Surrogate-model predictions

## polar orthorhombic HfO2 [Pca21], Nb on Hf's site next to Zr on Hf's site
surrogate HSE06 results
remark: shallow levels aren't counted
location of ε(-1/-2) above the valence band edge: 5.63 eV

## rutile GeO2 [P42/mnm], Be-on-Ge substitution and the Sr_Ge substitutional defect on neighbouring sites
surrogate HSE06 results
remark: shallow levels aren't counted
ε(-2/-3) referenced to the valence band edge: 2.3 eV

## 4H-SiC, O_Si substitution paired with substitutional platinum on the silicon sublattice
surrogate HSE06 results
remark: shallow levels aren't counted
(+1/0) level measured from the valence band maximum: 1.05 eV

## alpha-Al2O3 [R-3c], substitutional Ca on the Al site immediately neighbouring the O_i defect
estimated HSE06 results
remark: shallow levels aren't counted
0/-1 level relative to the VBM: 1.89 eV

## crystalline InGaZnO4, with Ga and Zn ordered in rows, La_Zn substitution next to a Ga vacancy
surrogate HSE06 results
remark: shallow levels aren't counted
-1/-2 level, VBM-referenced: 1.44 eV

## β-Si3N4, V_N-Fe_i pair
surrogate HSE06 results
remark: shallow levels aren't counted
thermodynamic charge transition level (+2/+1) from the valence band: 1.11 eV

## HfSiO4 [I41/amd], La on Hf's site next to Y on Hf's site
ML-HSE06 results
remark: shallow levels aren't counted
E(+1/0) − E_VBM: 0.1 eV

## β-Ga2O3, complex of nitrogen substituting for oxygen and an oxygen interstitial
ML-estimated HSE06 results
remark: shallow levels aren't counted
ε(+4/+3) referenced to the valence band edge: 0.55 eV